LiCo2O4 (space group P2/m) was studied in ML-HSE06, where its estimated band-gap energy equals 2.29 eV.
A Br substitutional on F (BrF) in hexagonal tungsten bronze-type AlF3 was studied in ML-HSE06 (remark: further charges may be stable), where its (+/0) thermodynamic transition level above the valence band edge equals 2.47 eV.
Er4Ta4Cr4BC8 (space group C2/m, No. 12) was studied in ML-r²SCAN, where its bulk modulus K equals 176 GPa.
Within ML-r²SCAN, crystalline WN/a-ZrO2, with 4.5 interfacial O atoms per nm² (remark: a learned potential made the glass) is found to have a work of separation W_sep without relaxation of 4.22 J/m2.
Within ML-r2SCAN with hybrid band edges, a-Sc2O3 on top of InGaAs2 (remark: a learned potential made the glass; this method failed a lab check) is found to have a conduction-band edge of Sc2O3 above that of InGaAs2 of 2.72 eV.
Ra migration by the vacancy mechanism in Ra2Hf7O16 (space group R-3) (charge: 2, path: the easiest) was studied in ML-r2SCAN on a learned potential's paths, where its migration energy ΔE_m equals 1.37 eV.
Ir3Cu13(111) surface (space group Pm-3m, No. 221) was studied in ML-RPBE, where its energy of nitrogen adsorption with the revised Perdew–Burke–Ernzerhof (RPBE) functional equals 0.33 eV.
Within ML-r2SCAN with HSE06 band edges, LaRh2 on Cd2SeTe(110) (remark: this method failed a lab check) is found to have a Φ_Bn of -0.30 eV.
The (100) surface of TlAs3O5 (space group P42mc) (from the bulk band edges) was studied in ML-HSE06, where its VBM depth below vacuum equals 6.29 eV.
Within ML-r²SCAN, BaZn6Te6S (space group P2, No. 3) is found to have a G-modulus of 20.9 GPa.
amorphous Sr25.2Ta6.7Si5.9Mg4.2O58 was studied in an ML model of a learned potential, where its ρ equals 4.79 g cm⁻³.
Within ML-r²SCAN, LaGaO3 (space group P4/mbm, No. 127) is found to have a Tr(κ_L)/3 of the isotopically pure material at 300 K (BTE, r2SCAN functional) of 5.1 W/mK.
Within an ML model of a learned potential, amorphous AsSe (atomic ratio As:Se = 16:84) is found to have a ρ of 4.14 g cm⁻³.
largely disordered LaPt on amorphous HfO2 with 7 O/nm² between them was studied in ML-r²SCAN (remark: a learned potential made the glass), where its work of separation W_sep without relaxation equals 3.48 J/m2.
Cl migration by the vacancy mechanism in CsCrO3Cl (space group P21/c) (charge: -1, path: the easiest) was studied in ML-HSE06 on a learned potential's paths, where its migration energy ΔE_m equals 0.59 eV.
Within ML-r²SCAN, KThPt4 (space group P6/mmm, No. 191) is found to have an estimated band-gap energy of 0.00 eV.
K10CaTiTe2O14 (space group P2_1, No. 4) was studied in ML-HSE06, where its high-frequency dielectric constant equals 2.73.
Within ML-r2SCAN+rVV10, K3NaPt2C8N8 (space group P-3m1, No. 164) is found to have a bulk modulus K of 21.9 GPa.
ZrNiSn2Te4Pb3 (space group F-43m, No. 216) was studied in ML-r²SCAN, where its hole effective mass equals 0.34 m₀.
Within ML-r²SCAN, RbCa4Co2 (space group P-1, No. 2) is found to have a plasma frequency of 1.79 eV.
Pt3Ga on O-terminated diamond(001) was studied in ML-r²SCAN, where its specific interfacial energy equals -0.53 J/m2.
A Se substitutional on N (SeN) in Ca4SiN4 (space group P2_1/c, No. 14) (in the growth that favours it most) was studied in ML-r2SCAN with HSE06 band edges (remark: further charges may be stable), where its formation energy (E_F = E_g/2) equals 1.51 eV.
CaAg4In2 (space group I4/mcm, No. 140) was studied in ML-r²SCAN, where its plasma frequency equals 5.27 eV.
Li2Hf3Ti3S12 (space group C2/m, No. 12) was studied in ML-r2SCAN+rVV10, where its bulk modulus K equals 43.3 GPa.